A fitted model's guesses for known or invented materials.

| crystal | space group | functional | result |
|---|---|---|---|
| O2Te3 | Cc, monoclinic | ML-r2SCAN and r2SCAN+rVV10 | high-frequency relative permittivity 10.9 |
| CdPRb | P63/mmc, hexagonal | ML-r2SCAN | clamped-ion permittivity ε_∞ computed with the r2SCAN functional 8.02 |
| Cl3IO | P212121, orthorhombic | ML-r2SCAN and r2SCAN+rVV10 | high-frequency relative permittivity 4.36 |
| NaNbO6W | P-421m, tetragonal | ML-HSE06 | high-frequency relative permittivity 4.54 |